Estimates from a network trained on simulations for known or invented materials:

Formula	Method	Remark	Result
In0.0625Al0.125Ga0.8125As0.75P0.25/ZnS on In0.0625Al0.9375P(001)	ML-HSE06 with spin–orbit coupling	this method failed a lab check	VBO (In0.0625Al0.125Ga0.8125As0.75P0.25 − ZnS) 1.52 eV
GaPSb (Sb fraction 0.25)–AlGaAs (Al fraction 0.0625) heterointerface, strained to Zn0.75Cd0.25Se (001)	ML-HSE06 with spin–orbit coupling	this method failed a lab check	VBO (GaP0.75Sb0.25 − Al0.0625Ga0.9375As) 0.12 eV
ZnSTe (Te fraction 0.6875)–AlAs heterointerface, strained to GaAs (001)	ML-HSE06 with spin–orbit coupling	this method failed a lab check	VBO (ZnS0.3125Te0.6875 − AlAs) 0.48 eV
In0.25Ga0.75Sb/In0.375Al0.625As0.625Sb0.375 on CdS0.1875Te0.8125(110)	ML-HSE06 with spin–orbit coupling	this method failed a lab check	VBO (In0.25Ga0.75Sb − In0.375Al0.625As0.625Sb0.375) 0.42 eV
Al0.3125Ga0.6875As0.8125P0.1875/GaAs0.5625P0.4375 on GaAs(001)	ML-HSE06 with spin–orbit coupling	this method failed a lab check	VBO (Al0.3125Ga0.6875As0.8125P0.1875 − GaAs0.5625P0.4375) -0.11 eV
Hg0.0625Cd0.375Mg0.5625S–AlPSb (Sb fraction 0.4375) heterointerface, strained to Cd0.4375Mg0.5625S (001)	ML-HSE06 with spin–orbit coupling	this method failed a lab check	VBO (Hg0.0625Cd0.375Mg0.5625S − AlP0.5625Sb0.4375) -1.87 eV
Al0.875Ga0.125N/In0.1875Al0.8125N on GaN(0001)	ML-HSE06 with spin–orbit coupling	this method failed a lab check	VBO (Al0.875Ga0.125N − In0.1875Al0.8125N) -0.19 eV
Si0.96875Ge0.03125/Al0.0625Ga0.9375As on Si(001)	ML-HSE06 with spin–orbit coupling	this method failed a lab check	VBO (Si0.96875Ge0.03125 − Al0.0625Ga0.9375As) -0.45 eV